{"formula": "Ta4C3S2", "sg": "P-3m1", "xc": "ML-r2SCAN+D4", "formation energy [eV per atom]": -0.89}
{"formula": "Ba3Al2N4", "sg": "Pnma", "case": "(001) surface, from the bulk band edges", "xc": "ML-r2SCAN+rVV10", "ionization energy [eV]": 1.93}
{"formula": "amorphous Al77Ba23 oxide", "xc": "ML-r2SCAN with HSE06's shift", "remark": "a learned potential made the glass; this method failed a lab check", "estimated Tauc gap [eV]": 5.53}
{"formula": "In2Te5Mo2W2Se6", "sg": "P63mc, no. 186", "xc": "ML-r2SCAN+rVV10", "formation energy [eV per atom]": -0.45}
{"formula": "InP(111)B [F-43m] with a LiC(011) [Immm] overlayer, coincidence cell 2", "xc": "ML-r2SCAN+rVV10 with HSE06 band edges", "valence offset (film less substrate) [eV]": -2.47}
{"formula": "RbGe", "sg": "I41/acd", "xc": "ML-HSE06", "estimated band gap [eV]": 1.51}
{"formula": "Cr-Rh-Ga compound Cr5Rh4Ga", "sg": "R-3m, no. 166", "xc": "ML-r2SCAN", "estimated band gap [eV]": 0.00}
{"formula": "BiAl3(FeO3)4", "sg": "R32, no. 155", "case": "Ir dopant on a Bi site", "xc": "ML-HSE06", "remark": "further charges may be stable", "transition level above valence band (0/-1) [eV]": 2.06}
{"formula": "V2Ge3Si", "sg": "Pmma", "case": "(112) surface", "xc": "ML-r2SCAN", "surface energy [J/m²]": 1.44}
{"formula": "In0.625Al0.375P/CdS on In0.75Al0.25P(110)", "xc": "ML-HSE06 + spin-orbit coupling", "remark": "this method failed a lab check", "electron barrier from the first layer into the second [eV]": -0.80}
{"formula": "cubic Zn2Ti3O8", "case": "Ti/Zn site exchange, charge: 0", "xc": "ML-r2SCAN", "energy to exchange two nearby atoms [eV]": 1.29}
{"formula": "Ba3SiS5", "sg": "Pnma", "case": "Co on Si's site", "xc": "an ML model of the study of a defect (r2SCAN+rVV10, against HSE06's band edges, with one trapped carrier's self-interaction removed)", "remark": "further charges may be stable", "defect's formation energy in mid-gap, under the growth that favours it [eV]": -0.17}
{"formula": "amorphous Sn50Ga32Ta18 oxide", "xc": "ML-r2SCAN", "remark": "a learned potential made the glass", "static dielectric constant": 14.3}
{"formula": "calcium zinc arsenide CaZn2As2", "sg": "P-3m1, no. 164", "xc": "ML-HSEsol", "electronic permittivity": 10.4}
{"formula": "GaSb/In0.3125Ga0.6875As0.1875Sb0.8125 heterostructure on AlSb(001)", "xc": "ML-HSE06 + spin-orbit coupling", "remark": "this method failed a lab check", "electron barrier from the first layer into the second [eV]": -0.28}
{"formula": "SiS2 (silicon disulfide)", "sg": "R-3m, no. 166", "case": "(10-11) surface plane", "xc": "ML-r2SCAN", "ionization energy [eV]": 6.46}
{"formula": "Pnma Ru2Si(100) on Fm-3m K2PdCl6(111)", "xc": "ML-r2SCAN+rVV10 with HSE06 band edges", "remark": "this method failed a lab check", "electron barrier [eV]": 0.22}
{"formula": "amorphous Mo64H24Si12 (2.152 g/cm3)", "xc": "ML-r2SCAN+rVV10", "remark": "a learned potential made the glass", "formation energy [eV/atom]": 0.17}
{"formula": "GdTlCF2", "sg": "P3m1, no. 156", "xc": "ML-HSE06", "estimated band gap [eV]": 1.48}
{"formula": "SrSn0.25Ti0.75O3/SrSnO3 on Ba0.5Sr0.5HfO3(001)", "xc": "an ML model of a dielectric-dependent hybrid + spin-orbit coupling", "remark": "this method failed a lab check", "hole barrier from the first layer into the second [eV]": 0.78}
{"formula": "Ga2AsSb covered by a-ZrO2", "xc": "ML-r2SCAN with hybrid band edges, after melting in r2SCAN", "remark": "this method failed a lab check", "electron barrier [eV]": 1.93}
{"formula": "Ni-Cu-Al compound NiCuAl2", "sg": "P4/mmm, no. 123", "xc": "ML-r2SCAN", "phonon-limited resistivity at 300 K [μΩ cm]": 5.7}
{"formula": "CePa2CdCu2AsO13", "sg": "I-4m2, no. 119", "xc": "ML-r2SCAN and HSE06", "static dielectric constant": 21.9}
{"formula": "SrGa2O4 (strontium gallate)", "sg": "P63, no. 173", "xc": "ML-r2SCANh", "static dielectric constant": 10.9}